Estimated by a model fitted to DFT

P6/mmm AlB2(10-12) on Im-3m Fe(100) | ML-estimated r2SCAN+rVV10 | W_sep: 4.09 J m-2
Zr(0001) on MoN-ended MoN(11−20) (δ-MoN structure) | ML-estimated r2SCAN+rVV10 (remark: this method has passed no lab check, and failed one on pairs that react) | W_sep: 4.53 J m-2
TiSi2(021) [Cmcm] on a Heusler Co2MnGe(100) substrate | ML-estimated r2SCAN+rVV10 | W_sep: 4.33 J m-2
cubic Nb3Pt(100) on a monoclinic Pd7Se2(10-1) substrate | ML-estimated r2SCAN+rVV10 | W_sep: 4.22 J m-2
R-3 Mo3Te4(01-12) on Pm-3m YZn(110) | ML-estimated r2SCAN+rVV10 | W_sep: 1.61 J m-2
orthorhombic CaAg(010) on a hexagonal Hf(10-10) substrate | ML-estimated r2SCAN+rVV10 | W_sep: 1.96 J m-2
Cmcm Hf3AlN(010) on P63/mmc WSe2(0001) | ML-estimated r2SCAN+rVV10 (remark: this method failed a lab check: work of separation) | W_sep: 1.5 J m-2
cubic Ir(111) on a rock-salt ThP(100) substrate | ML-estimated r2SCAN+rVV10 | W_sep: 3.6 J m-2
cubic SrTe(100) on a rhombohedral GaF3(10-14) substrate | ML-estimated r2SCAN+rVV10 | W_sep: 0.81 J m-2
monoclinic NbSe3(10-1) on a bcc W(110) substrate | ML-estimated r2SCAN+rVV10 | W_sep: 1.83 J m-2
I4/mcm Ir3Si(101) on Cmcm BaPd(010) | ML-estimated r2SCAN+rVV10 | W_sep: 2.04 J m-2
tetragonal ZrS(001) on a cubic ZrO2(111) substrate | ML-estimated r2SCAN+rVV10 (remark: this method failed a lab check: work of separation) | W_sep: 0.71 J m-2
hexagonal Co(0001) on a hexagonal BaAgP(11-20) substrate | ML-estimated r2SCAN+rVV10 (remark: this method failed a lab check: work of separation) | W_sep: 2.16 J m-2
bcc Mo(100) on a rock-salt NaI(100) substrate | ML-estimated r2SCAN+rVV10 (remark: this method failed a lab check: work of separation) | W_sep: 0.8 J m-2
Ru(0001) on MgB2(10−11) (aluminium diboride structure) | ML-estimated r2SCAN+rVV10 (remark: this method has passed no lab check, and failed one on pairs that react) | W_sep: 4.01 J m-2
cubic BaSnO3(110) on a rhombohedral BiFeO3(11-20) substrate | ML-estimated r2SCAN+rVV10 | W_sep: 2.97 J m-2
P4/nmm InBi(001) on P63/mmc Nb2AlC(0001) | ML-estimated r2SCAN+rVV10 | W_sep: 2.43 J m-2
trigonal Co2AlSi2(0001) on a cubic Si(100) substrate | ML-estimated r2SCAN+rVV10 (remark: this method failed a lab check: work of separation) | W_sep: 2.24 J m-2
tetragonal BiOBr(001) on a trigonal Ho2O2Se(0001) substrate | ML-estimated r2SCAN+rVV10 | W_sep: 0.29 J m-2
hexagonal Pt2Ge(10-11) on a cubic Ag2O(110) substrate | ML-estimated r2SCAN+rVV10 (remark: this method failed a lab check: work of separation) | W_sep: 2.02 J m-2
C15 YRh2(110) on a cubic CoSi2(110) substrate | ML-estimated r2SCAN+rVV10 | W_sep: 4.24 J m-2
CuZn(110)/CdF2(111) (fluorite structure) stack | ML-estimated r2SCAN+rVV10 (remark: this method failed a lab check: a work of adhesion's change between two substrates) | W_sep: 0.69 J m-2
Ibam SiS2(100) on Cmc21 Mg2PN3(100) | ML-estimated r2SCAN+rVV10 | W_sep: 0.33 J m-2
monoclinic V2Se9(110) on an orthorhombic CaZrO3(010) substrate | ML-estimated r2SCAN+rVV10 | W_sep: 0.76 J m-2